ML estimates

1. Cd1 Ru1 Y3 (space group Imma), (010)-oriented surface: ML-DFT (r2SCAN) surface energy γ 1.0 J/m^2
2. RuGa–β-Ga2O3(100) interface: ML-DFT (r2SCAN) interfacial energy per unit area (γ_int) 1.4 J/m^2
3. O5 Sn2 Sr1 (space group P-1), at a temperature of 300 K: ML-DFT (r2SCAN) κ_L (isotopically pure) 4 W/mK
4. single-layer BiOBr supported on Ca2N: ML-r2SCAN+rVV10 with HSE06 band edges (remark: this method failed a lab check) electron Schottky barrier -0.7 eV
5. La1 O4 Rb1 Ti1 (space group P1): ML-DFT (r2SCAN) (remark: without LO-TO splitting) highest phonon wavenumber at q = 0 (without LO–TO splitting) 790 1/cm
6. P4 Si1 Sr3 (space group Pnma): ML-r2SCAN+rVV10 conduction-band effective mass 0.9 m₀
7. melt-quenched amorphous Zr-Hf-La-Ti-O (cation ratio Zr:Hf:La:Ti = 31:27:22:20): ML-r2SCAN with HSE06's shift (remark: a learned potential made the glass; this method failed a lab check) estimated optical band gap E_g from the Tauc plot 4.5 eV
8. P1 Rh1 Sb1 (space group P2_1/c), selenium at the phosphorus position: ML-r2SCAN with HSE06 band edges (remark: further charges may be stable) charge-state transition level (+/0) referenced to the VBM 0.7 eV
9. Ag1 Ga1 S4 Sn1 (space group I-4): ML-hybrid DFT (HSE06) ε_∞ 5.6
10. Cu2 Mg1 Pt5 (space group I4/mmm), (112)-oriented surface: ML-DFT (r2SCAN) work function φ 4.9 eV
11. Bi3 Ir1 K4 O12 (space group R-3), (0001)-oriented surface: ML-DFT (r2SCAN) ionization energy 3.9 eV
12. Ge1 Ni3 Y4 (space group Pm), (001)-oriented surface: ML-DFT (r2SCAN) CO adsorption energy (r2SCAN) -2.3 eV
13. Cs1 H1 O1 (space group Pnma), nitrogen at the oxygen position: ML-hybrid DFT (HSE06) (remark: further charges may be stable) charge-state transition level (0/−) referenced to the VBM 3.5 eV
14. Al1 Ca1 F2 O1 Se1 (space group P2_1/m): ML-r2SCAN+rVV10 effective hole mass 1.0 m₀
15. aluminum containing dissolved hydrogen at 450 kelvin: ML-DFT (r2SCAN) grain boundary segregation free energy -0.2 eV
16. amorphous La40Hf27Al19Si14 oxide: ML-r2SCAN+rVV10 (remark: a learned potential made the glass) formation energy per atom -3.6 eV/atom
17. Cu1 Gd3 Ge2 Se9 Sn1 Te2 (space group P2), erbium at the gadolinium position, in the growth limit that most favours this defect: ML-r2SCAN+rVV10 with HSE06 band edges (remark: further charges may be stable) formation energy ΔE_f with the Fermi level at the center of the bandgap 0.2 eV
18. KSrB5O9 (space group P21/c): ML-DFT (r2SCAN) conduction-band effective mass 0.6 m₀
19. Rb2ZnBr4 (space group P21/m): ML-r2SCAN+rVV10 conduction-band effective mass 0.4 m₀
20. C6 Ga3 Ti1 U2 V6 (space group Pm): ML-DFT (r2SCAN) plasma energy ħω_p 1.9 eV
21. melt-quenched amorphous Te-Sb-S-Ge (24 at.% Sb, 22 at.% S and 11 at.% Ge, balance Te): ML-r2SCAN with HSE06's shift (remark: a learned potential made the glass; this method failed a lab check) estimated optical band gap E_g from the Tauc plot 0.9 eV
22. F1 O3 Ta1 Zn1 (space group P-1), fluorine antisite on the oxygen site: ML-DD-RSH-CAM (remark: further charges may be stable) charge-state transition level (0/−) referenced to the VBM 6.7 eV
23. MoS2(0001) (P6_3/mmc)/SrTiN2(001) (P4/nmm) interface: ML-r2SCAN+rVV10 with HSE06 band edges valence band offset E_v(film) − E_v(substrate) -0.8 eV
24. BPO4(100) (I-4)/RbLaS2(0001) (R-3m) interface: ML-r2SCAN+rVV10 with HSE06 band edges valence band offset E_v(film) − E_v(substrate) -6.9 eV
25. Hf5 Si4 V1 (space group P4/m), neutral vacancy on the silicon sublattice, silicon-rich environment: ML-DFT (r2SCAN) energy of formation 3.5 eV
26. Cd2CoWO6 (space group P21/c): ML-r2SCAN+U and HSE06 ε_∞ 5.1
27. Li3RhH6 (space group Fm-3m): ML-DFT (r2SCAN) effective hole mass 1.9 m₀
28. Co1 La1 Nb1 Ru1 (space group F-43m): ML-DFT (r2SCAN) plasma energy ħω_p 3.6 eV
29. Ce3Co5Al19 (space group Cmcm): ML-DFT (r2SCAN) plasma energy ħω_p 1.6 eV
30. Hf4CuPd (space group Cmmm): ML-DFT (r2SCAN) plasma energy ħω_p 3.7 eV
31. amorphous Si15Sb12Se68In5: ML-r2SCAN+rVV10 (remark: a learned potential made the glass) mass density (ρ) 4.3 g/cm3
32. RhPdNi (space group P4/nmm): ML-DFT (r2SCAN) plasma energy ħω_p 6.3 eV